| Compound | Symmetry | System | Method | Remark | Result |
|---|---|---|---|---|---|
| I4/mmm SrO2(001) on I4/mmm Ba2HfS4(001) | - | - | ML-r²SCAN+rVV10 with HSE06 band edges | - | valence offset (film less substrate) -1.03 eV |
| PtRuPdV | Pmmm | - | ML-DFT-r2SCAN | - | plasma frequency 4.94 eV |
| GaMg₂AgSe₄ | P2₁/m | V_Se, at the allowed chemical potentials that minimize its formation energy | ML-r²SCAN with HSE06 band edges | further charges may be stable | formation energy with Fermi level in mid gap 2.11 eV |
| Sr2Li3Zn3AgSn4Rh | Cm | - | ML-DFT-r2SCAN | - | plasma frequency 4.04 eV |